Estimates, from a fitted model

# ML-estimated atomic volume Ω [Å³ per atom]; ML-estimated enthalpy of formation from the elements [eV per atom]
NaNp2ZnO6 | 12.8, -2.92
AgH2Mn2O9U | 11.9, -1.89
Np5C4O | 15.7, -0.84
C3Cs2O9Th | 16.4, -2.32
Pb2U | 28, -0.15
Np3Cl4Br4 [P-3m1] | 28, -2.18
KNaTh0.5Zr0.5F6 | 14.6, -3.74
Np3S4Br | 24, -2.01